formula & symmetry & theory & result \\
\hline
CaPd2Si2 & I4/mmm & ML-r²SCAN & universal anisotropy index A^U 0.277 \\
LaLiO4 & I41/amd & ML-r2SCAN+U shifted to the HSE06 gap & refractive index at 589 nm (E ⊥ c) 1.81 \\